Estimates for ideal, clean interfaces

Formula & Theory & Remark & Work of separation [J m⁻²] \\
\hline
hexagonal titanium monoselenide (10-10) on a tetragonal Zr9S2 (001) substrate & ML-predicted r2SCAN+rVV10 & - & 2.4 \\
cubic SrMg (111) on an orthorhombic molybdenum diphosphide (010) substrate & ML-predicted r2SCAN+rVV10 & - & 2 \\
Fm-3m Ac(111) on P6/mmm SrPd5(0001) & ML-predicted r2SCAN+rVV10 & - & 4 \\
tetragonal indium (101) on a tetragonal Ti5Si4 (001) substrate & ML-predicted r2SCAN+rVV10 & - & 2.1 \\
tetragonal ruthenium dioxide (100) on a cubic carbon (100) substrate & ML-predicted r2SCAN+rVV10 & this method failed a lab check: work of separation & 5.3 \\
Cmcm FeAl6(111) on I4/m Ti4O5(101) & ML-predicted r2SCAN+rVV10 & - & 2.9 \\
cubic nickel (100) on a cubic NdCd (100) substrate & ML-predicted r2SCAN+rVV10 & - & 3.9 \\
orthorhombic BiGaO3 (001) on a silica (101) [P4_12_12] substrate & ML-predicted r2SCAN+rVV10 & - & 2.6 \\
cubic tantalum (110) on an orthorhombic ruthenium diarsenide (010) substrate & ML-predicted r2SCAN+rVV10 & this method failed a lab check: work of separation & 3.9 \\
rhombohedral calcium stannate (10-14) on a tetragonal strontium molybdate (001) substrate & ML-predicted r2SCAN+rVV10 & - & 1.1 \\
tetragonal dihafnium silicide (101) on a tetragonal Zr3Te (110) substrate & ML-predicted r2SCAN+rVV10 & - & 3.6 \\
F-43m CuI(110) on P21/m PbTi3O7(100) & ML-predicted r2SCAN+rVV10 & - & 0.3 \\
cubic MgAu (110) on a cubic calcium fluoride (110) substrate & ML-predicted r2SCAN+rVV10 & this method failed a lab check: work of separation & 0.7 \\
orthorhombic Ru5Si3 (010) on an orthorhombic Pd7Se4 (100) substrate & ML-predicted r2SCAN+rVV10 & - & 2.9 \\
P63/mmc Tl(0001) on P63mc CdS(10-10) & ML-predicted r2SCAN+rVV10 & this method failed a lab check: work of separation & 0.5 \\
Fd-3m ZnGa2O4(100) on I-42d CuAlTe2(001) & ML-predicted r2SCAN+rVV10 & - & 2.3 \\
hexagonal vanadium aluminum carbide (0001) on a rhombohedral zinc metatitanate (0001) substrate & ML-predicted r2SCAN+rVV10 & this method failed a lab check: work of separation & 3.1 \\
tetragonal pentaniobium trisilicide (101) on an orthorhombic nickel diantimonide (010) substrate & ML-predicted r2SCAN+rVV10 & - & 2.4 \\
tetragonal zinc germanium phosphide (101) on an orthorhombic ruthenium diarsenide (001) substrate & ML-predicted r2SCAN+rVV10 & - & 1.6 \\
orthorhombic Zr2Se (010) on a tetragonal barium hydride iodide (001) substrate & ML-predicted r2SCAN+rVV10 & this method failed a lab check: work of separation & 0.5 \\
cubic iron (110) on a rhombohedral KLaO2 (10-14) substrate & ML-predicted r2SCAN+rVV10 & this method failed a lab check: work of separation & 0.6 \\
Pm-3m LaCd(100) on I41/amd Mo2N(001) & ML-predicted r2SCAN+rVV10 & - & 2.5 \\
R-3c Ti2O3(01-12) on Fm-3m Ni(110) & ML-predicted r2SCAN+rVV10 & - & 3.2 \\
monoclinic cobalt monogermanide (110) on a cubic sodium (100) substrate & ML-predicted r2SCAN+rVV10 & - & 1.5 \\
trigonal tantalum hemicarbide (10-10) on a cubic zirconium carbide (100) substrate & ML-predicted r2SCAN+rVV10 & - & 3.6 \\
cubic tantalum (110) on a tetragonal AgYTe2 (101) substrate & ML-predicted r2SCAN+rVV10 & this method failed a lab check: work of separation & 2 \\
F-43m Li2AgSb(110) on Pm-3m Ca3SnO(110) & ML-predicted r2SCAN+rVV10 & - & 1.1 \\
R3m NiS(11-20) on P4/nmm PrOI(001) & ML-predicted r2SCAN+rVV10 & this method failed a lab check: work of separation & 0.3 \\
cubic iridium (111) on an orthorhombic ScAlN2 (010) [wurtzite (10-10)] substrate & ML-predicted r2SCAN+rVV10 & this method failed a lab check: work of separation & 2.6 \\
Pm-3m TiIr3(110) on Pnma YScO3(100) & ML-predicted r2SCAN+rVV10 & this method failed a lab check: work of separation & 2.4 \\
trigonal Ti3O (0001) on an orthorhombic phosphorus (010) substrate & ML-predicted r2SCAN+rVV10 & this method failed a lab check: work of separation & 3.3 \\
tetragonal dititanium nitride (110) on an orthorhombic Ca3SiO (100) substrate & ML-predicted r2SCAN+rVV10 & this method failed a lab check: work of separation & 2 \\